Estimated by a model fitted to DFT

{"compound": "4H-silicon carbide", "space_group": "#186", "system": "F-Al pair (F_C–Al_Si)", "method": "estimated HSE06 hybrid DFT", "remark": "shallow levels aren't counted", "charge-state transition level (0/+2) referenced to the VBM [eV]": 1.56}
{"compound": "diamond-cubic Ge", "space_group": "Fd-3m", "system": "N on Ge's site next to interstitial Cr", "method": "ML-predicted HSE06 hybrid DFT", "remark": "shallow levels aren't counted", "charge-state transition level (0/+1) referenced to the VBM [eV]": 0.37}
{"compound": "wurtzite aluminum nitride", "system": "C-Ga pair (Cᵢ–Ga_Al)", "method": "ML-predicted HSE06 hybrid DFT", "remark": "shallow levels aren't counted", "charge-state transition level (−2/−1) referenced to the VBM [eV]": 3.89}
{"compound": "theta-aluminum oxide", "system": "La-Fe pair (La_Al–Fe_Al)", "method": "ML-estimated HSE06 hybrid DFT", "remark": "shallow levels aren't counted", "charge-state transition level (−2/−1) referenced to the VBM [eV]": 6.4}